Estimated by a model fitted to DFT

At the estimated r2SCAN+rVV10 level, orthorhombic ScAlN₂(100) [wurtzite (11-20)] covered by tetragonal YSi₂(101) (remark: this method failed a lab check: work of separation) shows a separation work of 1.93 J/m2.

At the estimated r2SCAN+rVV10 level, rhombohedral Ga₂O₃(0001) covered by layered LiNbO₂(0001) shows a separation work of 2.03 J/m2.

According to estimated r2SCAN+rVV10, monoclinic BiVO₄(010) covered by rhombohedral Bi₂Te₂Se(0001) has a separation work of 0.29 J/m2.

According to estimated r2SCAN+rVV10, tetragonal Ba₄As₂O(101) covered by cubic YbHg(110) (remark: this method failed a lab check: work of separation) has a separation work of 1.04 J/m2.

At the estimated r2SCAN+rVV10 level, orthorhombic Ru₅Si₃(100) covered by α-Ti₃SiC₂(0001) shows a separation work of 5.2 J/m2.

At the estimated r2SCAN+rVV10 level, tetragonal W₅Si₃(100) covered by hexagonal TaSi₂(101̄0) shows a separation work of 3.43 J/m2.

At the estimated r2SCAN+rVV10 level, I4/mmm Gd2BiO2(001) on P4/mmm TiAl(001) shows a separation work of 4 J/m2.

At the estimated r2SCAN+rVV10 level, cubic Cu₃TaSe₄(110) covered by TaN(112̄0) (P6̄m2) (remark: this method failed a lab check: work of separation) shows a separation work of 1.56 J/m2.

At the estimated r2SCAN+rVV10 level, P63/mmc InGaO3(0001) on P3121 BaZnO2(10-10) shows a separation work of 2.36 J/m2.

At the estimated r2SCAN+rVV10 level, rhombohedral LaCuO₃(011̄2) covered by orthorhombic Ru₄Si₃(001) shows a separation work of 4.18 J/m2.

At the estimated r2SCAN+rVV10 level, monoclinic SrGa₄O₇(110) covered by hexagonal C(0001) (remark: this method failed a lab check: work of separation) shows a separation work of 0.31 J/m2.

According to estimated r2SCAN+rVV10, rhombohedral Sb₂Te₃(0001) covered by trigonal ZrS₂(0001) has a separation work of 0.26 J/m2.

According to estimated r2SCAN+rVV10, Fddd Sc2S3(001) on R-3m KErS2(10-11) has a separation work of 0.59 J/m2.

At the estimated r2SCAN+rVV10 level, tetragonal BaMoO₄(001) covered by tetragonal SnO(001) shows a separation work of 0.41 J/m2.

At the estimated r2SCAN+rVV10 level, orthorhombic YGe₃(010) covered by cubic YP(100) shows a separation work of 2.1 J/m2.

According to estimated r2SCAN+rVV10, P-6m2 MoP(10-11) on Im-3m Mo(100) has a separation work of 4.51 J/m2.

According to estimated r2SCAN+rVV10, P42/mnm CrO2(100) on R-3c Ni3C(01-12) has a separation work of 2.46 J/m2.

At the estimated r2SCAN+rVV10 level, R-3m B13C2(01-12) on P63/mmc K3P(10-10) (remark: this method failed a lab check: work of separation) shows a separation work of 0.94 J/m2.

According to estimated r2SCAN+rVV10, orthorhombic GeSe(001) covered by cubic CuCl(110) has a separation work of 0.4 J/m2.

According to estimated r2SCAN+rVV10, hexagonal NbN(101̄0) covered by hexagonal VB₂(101̄2) has a separation work of 3.7 J/m2.

According to estimated r2SCAN+rVV10, P63/mmc InSe(0001) on P-3m1 Mg3Sb2(0001) has a separation work of 0.37 J/m2.

According to estimated r2SCAN+rVV10, Im-3m Ta(110) on P312 SrGeTeO6(11-20) (remark: this method failed a lab check: work of separation) has a separation work of 4.48 J/m2.

At the estimated r2SCAN+rVV10 level, cubic LuMg(111) covered by hexagonal Ru(101̄1) shows a separation work of 3.96 J/m2.

According to estimated r2SCAN+rVV10, rock-salt ThSe(100) covered by cubic TaN(100) has a separation work of 1.33 J/m2.

At the estimated r2SCAN+rVV10 level, hexagonal WS₂(0001) covered by cubic TaIr₃(111) (remark: this method failed a lab check: work of separation) shows a separation work of 1.3 J/m2.

At the estimated r2SCAN+rVV10 level, fcc Pb(111) covered by kagome CoSn(101̄0) shows a separation work of 1.73 J/m2.

At the estimated r2SCAN+rVV10 level, Zr(0001) on InTaO4(010) (wolframite structure) (remark: this method failed a lab check: a work of adhesion's change between two substrates) shows an ideal work of separation (W_sep) of 3.21 J/m2.

According to estimated r2SCAN+rVV10, orthorhombic ScGe₂(010) covered by L12 ThRh₃(100) has a separation work of 4.39 J/m2.

According to estimated r2SCAN+rVV10, CsCl-type NdZn(110) covered by rock-salt LaBi(100) has a separation work of 1.36 J/m2.

At the estimated r2SCAN+rVV10 level, the TiB(101)–Ca(001) interface (remark: this method has passed no lab check, and failed one on pairs that react) shows an ideal work of separation (W_sep) of 2.23 J/m2.

According to estimated r2SCAN+rVV10, fluorite-type PrH₂(110) covered by monoclinic Pt₃Si(101̄) has a separation work of 2.61 J/m2.

According to estimated r2SCAN+rVV10, P63/mmc PtSb(10-10) on Fm-3m PbSe(111) (remark: this method failed a lab check: work of separation) has a separation work of 0.47 J/m2.